Machine-learning estimates, not calculations

compound, space group, case, theory, result
monoclinic HfO2, "P2_1/c, monoclinic", Hf-site Be paired with Hf-site Sc, ML-estimated HSE06 hybrid DFT, binding energy (positive if they attract) (Be_Hf(0) + Sc_Hf(-1) → Be_Hf–Sc_Hf(-1)) 0.6 eV
3C-SiC, -, Si-site Ba paired with C-site S, ML-HSE06 hybrid DFT, binding energy (positive if they attract) (Ba_Si(0) + S_C(+2) → Ba_Si–S_C(+2)) 0.9 eV
diamond cubic Si, Fd-3m, vacancy of Si next to interstitial Co, estimated HSE06 hybrid DFT, binding energy (positive if they attract) (v_Si(-2) + Co_i(0) → v_Si–Co_i(-2)) 2.01 eV
monoclinic ZrO2, -, Zr-site Be paired with Zr-site Li, ML-estimated HSE06 hybrid DFT, binding energy (positive if they attract) (Be_Zr(0) + Li_Zr(-1) → Be_Zr–Li_Zr(-1)) 1.56 eV
c-BN, -, N-site Se paired with a N monovacancy, surrogate HSE06 hybrid DFT, binding energy (positive if they attract) (Fermi level at mid-gap) -0.27 eV
monoclinic Ga2O3, -, Ga-site Si paired with N in an interstitial position, ML-predicted HSE06 hybrid DFT, binding energy (positive if they attract) (Si_Ga(+1) + N_i(+2) → Si_Ga–N_i(+3)) -0.81 eV
wurtzite AlN, "P6_3mc, hexagonal", Al-site Fe paired with Al-site Ti, ML-predicted HSE06 hybrid DFT, binding energy (positive if they attract) (Fermi level at the valence band's top) -0.37 eV